Estimates from a network trained on simulations for materials that may not exist (not simulated directly).

Crystal	Space group	Case	Theory	Remark	Result
Ca2Sn3Si3O11	P-6	-	ML-hybrid DFT (HSE06)	-	high-frequency dielectric constant 3.50
sodium triniobate	Cm	-	ML-r²SCAN, quasi-harmonic to first order	-	r²SCAN orientation-averaged coefficient of linear thermal expansion at room temperature 4.7 10⁻⁶/K
HgCd(AsO4)(OH)	Pnma	-	ML-DFT (r2SCAN)	-	electron effective mass 0.37 m₀
Rh2Zr4Te13 (rhodium zirconium telluride)	C2/m	(001) facet	ML-DFT (r2SCAN)	-	surface energy γ 0.05 J/m²
RaZn2F8 (radium zinc fluoride)	C2	-	ML-DFT (r2SCAN)	-	high-frequency dielectric constant 4.48
BiSc3Te2 (bismuth scandium telluride)	C2/m	-	ML-r²SCAN+rVV10	-	plasma frequency ωp 3.26 eV
Sc5Cd4	P63/mcm	-	ML-DFT (r2SCAN)	-	resistivity ρ at 300 K 80 μΩ·cm
CsV(HPO3)2	Cmc21	at a temperature of 300 K	ML-r²SCAN+U	-	lattice thermal conductivity without isotope scattering 1.91 W/(m·K)
Th2HTe3	Pnma	-	ML-DFT (r2SCAN)	-	B0 63 GPa
ErBe2CoSi3	P21/m	-	ML-DFT (r2SCAN)	-	resistivity ρ at 300 K 27.1 μΩ·cm
Y7Nb12N20 (yttrium niobium nitride)	I4/m	-	ML-DFT (PBEsol)	-	rigidity modulus 156 GPa
PdPt2Zn8 intermetallic	C2/m	-	ML-DFT (r2SCAN)	-	plasma frequency ωp 6.41 eV
KTlCl4	Cm	-	ML-DD-r²SCANH with spin-orbit coupling	-	predicted energy band gap 4.87 eV
NiAl(110) on LiGaO2(010) (β-NaFeO2 structure)	-	-	ML-r²SCAN+rVV10	this method failed a lab check	interfacial cleavage energy 1.43 J/m²
Ti3GaCuPd3 intermetallic	Cmcm	-	ML-DFT (r2SCAN)	-	E_f -0.50 eV per atom
InGe2N3	I-4m2	-	ML-r²SCAN+rVV10	-	E_f 0.00 eV per atom